Machine-learning estimates, not calculations

According to ML-estimated r²SCAN+rVV10, cubic Ti3AlN(110) grown on hexagonal AgAlO2(10-10) (remark: this method failed a lab check: work of separation) has an interfacial work of separation of 3.39 J m-2.
At the ML-estimated r²SCAN+rVV10 level, the Ga(010)–YB2(10−11) interface (remark: this method has passed no lab check, and failed one on pairs that react) shows an interfacial work of separation of 2.42 J m-2.
According to ML-estimated r²SCAN+rVV10, P63/mmc BaAgSb(10-12) on Pna21 ZnSiN2(100) has an interfacial work of separation of 1.41 J m-2.
According to ML-estimated r²SCAN+rVV10, orthorhombic SiS2(010) grown on orthorhombic Rb2PtS2(001) has an interfacial work of separation of 0.25 J m-2.
According to ML-estimated r²SCAN+rVV10, Fm-3m LiBr(100) on R-3m NaHoS2(10-14) has an interfacial work of separation of 0.75 J m-2.
According to ML-estimated r²SCAN+rVV10, orthorhombic Ir2Si(001) grown on orthorhombic CrB4(100) has an interfacial work of separation of 4.59 J m-2.
At the ML-estimated r²SCAN+rVV10 level, tetragonal Cr5B3(112) grown on hexagonal Mo2GaC(0001) shows an interfacial work of separation of 5.59 J m-2.
At the ML-estimated r²SCAN+rVV10 level, Fm-3m Rh(111) on Pm-3m TaIr3(100) shows an interfacial work of separation of 6 J m-2.